formula  symmetry  method  spacing of the two lowest conduction bands in the spin channel of the CBM [eV]
Br3 Cl1 F8 Rb4 Ru2  P21/c  ML-r2SCAN+rVV10  0.01
MgMoF5  P21/c  ML-r2SCAN+U+rVV10  0.07
O16 P4 Sb1 V3  Pm  ML-r2SCAN+U  0.15
Cu4 O9 V2  Pnma  ML-DFT (r2SCAN)  0.00
Br4 Cu1 Na1 Rb1  P21/m  ML-r2SCAN+rVV10  0.01
CaNiIrCl8  P-1  ML-r2SCAN+U+rVV10  1.50
Fe1 In2 Pb2 Se6  C2/m  ML-r2SCAN+rVV10  0.23
As1 Cr1 O6 Rb1  P312  ML-r2SCAN+U  0.42
Al1 Cr4 K1 O11 Sc2  C2/m  ML-r2SCAN+U  0.03
Tl3CrBr6  R-3c  ML-r2SCAN+U+rVV10  0.01
Cu1 F1 Fe1 H2 O3  P-1  ML-r2SCAN+U+rVV10  0.05
Ag1 Cu1 Mn1 Ni1 O4  P2/m  ML-r2SCAN+U  0.38
Li2 Np1 O4 Rb4 Te6  P21  ML-r2SCAN+rVV10  0.01
Ba2 Cu1 O6 Te1  Cmc21  ML-r2SCAN+U+rVV10  0.11
SrYMnSe4  P21/m  ML-r2SCAN+rVV10  0.09
CsCr3S3  P63/m  ML-DFT (r2SCAN)  0.02
Co1 O12 V5  P1  ML-r2SCAN+U  0.09
Mg1 Mn1 O6 Y2  P21/c  ML-r2SCAN+U  0.00
Cl2 Mg2 Ni1 O6 Se2  P21/c  ML-r2SCAN+U  0.00
As4 Fe3 Mn1 O16  Pmn21  ML-r2SCAN+U  0.04
Ca1 Mo1 O6 Sc2  C2/c  ML-r2SCAN+U  0.11
Y4CrOS6  Pmn21  ML-DFT (r2SCAN)  0.02
Cu3 O9 S2  Pnma  ML-DFT (r2SCAN)  0.00
F6 Ir1 Ni1  R-3  ML-r2SCAN+U  2.44